Machine-learning estimates, not calculations

ZB InP, Mg<sub>In</sub>-As<sub>In</sub> associate
functional: ML-predicted hybrid DFT (HSE06)
remark: shallow levels aren't counted
transition level above valence band (0/-1): 1.15 eV

HfZrO<sub>4</sub> [Pc, monoclinic], Si<sub>Hf</sub>-F<sub>O</sub> associate, ordered alloy
functional: estimated hybrid DFT (HSE06)
remark: shallow levels aren't counted
transition level above valence band (-3/-5): 5.42 eV

monoclinic HfO2 [P21/c], As on O's site next to Sr on Hf's site
functional: ML-estimated hybrid DFT (HSE06)
remark: shallow levels aren't counted
transition level above valence band (-2/-3): 3.18 eV

2H-WSe<sub>2</sub> [P6<sub>3</sub>/mmc, hexagonal], Zn<sub>W</sub>-Ti<sub>W</sub> associate
functional: ML-estimated hybrid DFT (HSE06)
remark: shallow levels aren't counted
transition level above valence band (-1/-2): 0.74 eV